Estimated by a model fitted to DFT

ML-r2SCAN+rVV10 predicts that a MoC (10$\bar{1}$0) [P$\bar{6}$m2]/Ti$_2$C (100) [Fd$\bar{3}$m] stack has a work of separation of 4.55 J/m².
ML-r2SCAN+rVV10 predicts that a ZnAl$_2$O$_4$ (110) [Fd$\bar{3}$m]/CaF$_2$ (110) [Fm$\bar{3}$m] stack has a work of separation of 1.24 J/m².
ML-r2SCAN+rVV10 predicts that a ScSi (001) [Cmcm]/V (110) [Im$\bar{3}$m] stack has a work of separation of 3.51 J/m².
ML-r2SCAN+rVV10 predicts that a ScSe (100) [Fm$\bar{3}$m]/ErMg (111) [Pm$\bar{3}$m] stack has a work of separation of 1.49 J/m².
ML-r2SCAN+rVV10 gives a Fe (110) [Im$\bar{3}$m]/TiSb$_2$ (110) [I4/mcm] stack a work of separation of 3.23 J/m².
ML-r2SCAN+rVV10 gives P4/mmm CoPt(100) on R-3c MgCO3(10-14) (remark: this method failed a lab check: work of separation) a work of separation of 0.62 J/m².
ML-r2SCAN+rVV10 predicts that F-43m CdS(110) on Fm-3m SnF3(100) has a work of separation of 0.55 J/m².
ML-r2SCAN+rVV10 gives a Li (110) [Im$\bar{3}$m]/Ni$_3$Si (100) [Pm$\bar{3}$m] stack a work of separation of 2.55 J/m².